Machine-learning estimates, not calculations

formula & theory & remark & work of separation [J m-2] \\
\hline
cubic RuAl(110)/rosiaite-type PbSb2O6(10-11) interface & ML-r2SCAN+rVV10 & this method failed a lab check: work of separation & 2.2 \\
Zr(0001) on PtSi(210) (MnP structure) & ML-r2SCAN+rVV10 & this method has passed no lab check, and failed one on pairs that react & 3.7 \\
cubic NbO(110)/tetragonal SrGa4(112) interface & ML-r2SCAN+rVV10 & - & 1.6 \\
P-6m2 TaN(10-10) on Fm-3m NaBr(110) & ML-r2SCAN+rVV10 & this method failed a lab check: work of separation & 0.3 \\
bcc Nb(110)/tetragonal ZrAl3(001) interface & ML-r2SCAN+rVV10 & - & 4.3 \\
cubic ZrRh3(110)/cubic ScAs(100) interface & ML-r2SCAN+rVV10 & - & 2.9 \\
cubic Sc3InN(100)/cubic ScSb(100) interface & ML-r2SCAN+rVV10 & - & 1.6 \\
γ-AgI(100)/monoclinic Al2O3(100) interface & ML-r2SCAN+rVV10 & - & 0.3 \\
cubic CdTe(110)/cubic CsH(100) interface & ML-r2SCAN+rVV10 & - & 0.2 \\
monoclinic Ni5Ge3(100)/orthorhombic Pb3O4(110) interface & ML-r2SCAN+rVV10 & this method failed a lab check: work of separation & 1.2 \\
cubic YPt3(110)/L21 Co2MnSn(100) interface & ML-r2SCAN+rVV10 & - & 4.5 \\
cubic ScPdSb(100)/cubic BaSnO3(100) interface & ML-r2SCAN+rVV10 & - & 1.7 \\
SnSe(010) (Cmcm)/cubic ZnS(100) interface & ML-r2SCAN+rVV10 & - & 0.5 \\
tetragonal FePd(001)/rock-salt PaN(111) interface & ML-r2SCAN+rVV10 & - & 3.9 \\
monoclinic Nb6C5(11-1)/bcc Cs(110) interface & ML-r2SCAN+rVV10 & - & 1 \\
cubic TiN(100)/cubic ZrN(100) interface & ML-r2SCAN+rVV10 & - & 1.3 \\